Machine-learning estimates, not calculations

compound	functional	remark	work of separation [J/m2]
Pnnm CrB4(101) on P4/mbm V3B2(201)	ML-estimated r2SCAN+rVV10	-	4.4
PtCoO2 (0001)/UO3 (100) interface	ML-estimated r2SCAN+rVV10	this method failed a lab check: work of separation	2
Cmcm Y3Ge4(001) on Fm-3m VN(100)	ML-estimated r2SCAN+rVV10	-	1.5
film of Pb (001) on B-terminated ReB2 (0001)	ML-estimated r2SCAN+rVV10	this method has passed no lab check, and failed one on pairs that react	0.9